Compound, Symmetry, Case, Method, Remark, Result
ScZn3Ga28Cu6Pt2, No. 139, -, ML-DFT-r2SCAN, -, predicted band gap Eg 0.00 eV
(110)-oriented ScSbAl2 surface, No. 123, -, ML-DFT-r2SCAN, -, surface formation energy 0.67 J/m^2
Ti, No. 194, dilute Cu dopant, ML-DFT-r2SCAN, -, solution energy relative to the elemental solute 0.38 eV
Sc3HfZr2, No. 59, -, ML-DFT-r2SCAN, -, free-carrier plasma frequency 2.78 eV
NH4Zn(NH3)PO4, No. 14, -, ML-r²SCAN+rVV10, -, average electron effective mass 0.52 m0
BaLiYSe2S, No. 63, -, ML-r²SCAN+rVV10, -, average electron effective mass 0.49 m0
a-Ta15.2Si12.4La6.9O49.7N15.7, -, -, an ML model of a learned potential, -, density 5.90 g cm⁻³
"amorphous SiO2/HfO2 with an oxide layer of P, at 3.6×10¹⁴ cations/cm²", -, -, ML-DFT-r2SCAN, a learned potential made the glass; this method failed a lab check; the HfO2 is largely crystalline, threshold-voltage change (ΔVTH) -0.478 V